Rough figures, taken from calculations and perturbed at random

| Formula | Symmetry | System | Theory | Remark | Result |
|---|---|---|---|---|---|
| β-Si3N4 | - | O at an interstitial site in the first coordination shell of the V_Si defect | approximate HSE06 | the host may rearrange around v_Si–O_i(-5); v_Si–O_i(-5) may not be converged; the host may rearrange around v_Si–O_i(-6); v_Si–O_i(-6) may not be converged; v_Si–O_i can rearrange into a lower defect | ε(-5/-6) − E_V 4.67 eV |
| HfZrO4 | Pc | C substituting for O as a nearest neighbour of Sr at a site normally held by Hf, an ordered alloy | approximate HSE06 | the host may rearrange around C_O–Sr_Hf(+2) | position of the +2/0 level above the VBM 2.67 eV |
| ZB GaAs | - | As on Ga's site next to O on As's site | approximate HSE06 | at or just beyond a band edge in HSE06 | ε(-1/-3) − E_V 1.39 eV |
| monoclinic HfO2 | - | La on Hf's site next to N on O's site | approximate HSE06 | La_Hf–N_O(+5) may not be converged; La_Hf–N_O(+4) may not be converged; the host may rearrange around La_Hf–N_O(+4) | ε(+5/+4) − E_V 0.23 eV |
| tetragonal SrTiO3 | I4/mcm | Al on Ti's site | approximate HSE06 | sensitive to the host's soft mode; the perfect host can distort, which the reference lacks | +1/-1 charge-state transition energy above the VBM -0.22 eV |
| wurtzite AlN | P63mc | Hf on Al's site next to O on N's site | approximate HSE06 | - | -1/-2 thermodynamic level (from VBM) 4.77 eV |
| zinc-blende GaSb | - | one Si atom in place of a host Sb atom and the Ga_Sb substitutional defect on neighbouring sites | approximate HSE06 | - | -2/-3 charge-state transition energy above the VBM 0.51 eV |
| alpha-Al2O3 | R-3c | nearest-neighbor pair of an O vacancy and a vacancy on the O site | approximate HSE06 | - | thermodynamic charge transition level (+1/0) from the valence band 4.08 eV |
| 4H-SiC | P63mc | F on C's site next to vanadium (V, which isn't a vacancy) on Si's site | approximate HSE06 | - | transition level above valence band (0/-1) 2.27 eV |
| bixbyite In2O3 | - | nearest-neighbour configuration of N occupying one O site and Ti at a site normally held by In | approximate HSE06 | N_O–Ti_In(+5) may not be converged | +5/+3 level, VBM-referenced 0.86 eV |
| orthorhombic Si2N2O | - | P in place of one Si atom | approximate HSE06 | - | +1/-1 ionization level above the VBM 4.55 eV |
| monoclinic ZrO2 | - | Ta-on-Zr substitution immediately neighbouring a single Cl atom replacing O | approximate HSE06 | - | transition level above valence band (+4/+2) 0.63 eV |
| hexagonal BN | - | Si_B-V_B pair | approximate HSE06 | Si_B–v_B(-3) may not be converged | -2/-3 charge-state transition energy above the VBM 5.79 eV |
| wurtzite BeO | - | vacant O site beside a Li atom occupying a Be site | approximate HSE06 | Li_Be–v_O(-3) is lower with its parts further apart; some electrons of Li_Be–v_O(-4) may be the host's own; Li_Be–v_O(-4) has rearranged away from the named sites; Li_Be–v_O(-4) may not be converged | position of the -3/-4 level above the VBM 9.2 eV |
| cubic Y2O3 | - | Ca substituting for Y | approximate HSE06 | - | ε(0/-1) referenced to the valence band edge 1.1 eV |
| beta-Ga2O3 | C2/m | nitrogen in place of one oxygen atom paired with silicon substituting for gallium | approximate HSE06 | - | energy of the +2/+1 transition above the valence band top 0.82 eV |